At ambient conditions the ML-estimated static dielectric constant of gallium molybdate (Ga2Mo3O12) is 7.2.